Values estimated by a neural network for materials that may not exist (not calculations):

At the ML-r²SCAN level, amorphous Ge22Se54Te24 (remark: a learned potential made the glass) shows a total dielectric constant (electronic + ionic) of 12.

According to ML-r²SCAN, amorphous Zn50Zr36Ga14 oxide (remark: a learned potential made the glass) has a total dielectric constant (electronic + ionic) of 17.

According to ML-r²SCAN, amorphous Ge30Sb23Se26Te21 (remark: a learned potential made the glass) has a total dielectric constant (electronic + ionic) of 30.

At the ML-r²SCAN level, amorphous Al0.77Ba0.14Ti0.09O1.475 (remark: a learned potential made the glass) shows a total dielectric constant (electronic + ionic) of 10.

According to ML-r²SCAN, amorphous Ge16S18Te66 (remark: a learned potential made the glass) has a total dielectric constant (electronic + ionic) of 24.

At the ML-r²SCAN level, amorphous Hf63Ni33Ta4 oxide (remark: a learned potential made the glass) shows a total dielectric constant (electronic + ionic) of 18.

According to ML-r²SCAN, amorphous Al0.48Y0.31Hf0.21O1.605 (remark: a learned potential made the glass) has a total dielectric constant (electronic + ionic) of 14.

At the ML-r²SCAN level, amorphous Zn44Sc29Si27 oxide (remark: a learned potential made the glass) shows a total dielectric constant (electronic + ionic) of 12.

At the ML-r²SCAN level, amorphous Ge9In18Se73 (remark: a learned potential made the glass) shows a total dielectric constant (electronic + ionic) of 14.

At the ML-r²SCAN level, amorphous Zn0.55In0.38Sn0.07O1.26 (remark: a learned potential made the glass) shows a total dielectric constant (electronic + ionic) of 15.

According to ML-r²SCAN, amorphous Zn55Fe45 oxide (remark: a learned potential made the glass) has a total dielectric constant (electronic + ionic) of 14.

According to ML-r²SCAN, amorphous In0.61Sn0.26Zn0.13O1.565 (remark: a learned potential made the glass) has a total dielectric constant (electronic + ionic) of 16.